Values estimated by a neural network for possibly hypothetical materials (not calculations).

Q: What does ML-r²SCAN+U give for GaZrAsO6 in P42nm?
A: The incompressibility K is 218 GPa.

Task: estimate the ML-r²SCAN+rVV10 result for La2GeTe4 in Pnma.
Answer: incompressibility K 35 GPa

Q: What does ML-r²SCAN+rVV10 give for Zn4MnS5 in P3m1?
A: The incompressibility K is 75 GPa.

Q: What does ML-r²SCAN+U+rVV10 give for YBr3 in Fddd?
A: The incompressibility K is 11 GPa.

Task: estimate the ML-DFT (r2SCAN) result for V6AlP in Pm-3.
Answer: incompressibility K 198 GPa

Task: estimate the ML-DFT (r2SCAN) result for AcLa2RhO6 in P21/c.
Answer: incompressibility K 141 GPa

Q: What does ML-DFT (r2SCAN) give for YZrHf4Ge4 in P4/mmm?
A: The incompressibility K is 124 GPa.

Q: What does ML-DFT (r2SCAN) give for Y6Ga5CuPb10 in R3m?
A: The incompressibility K is 57 GPa.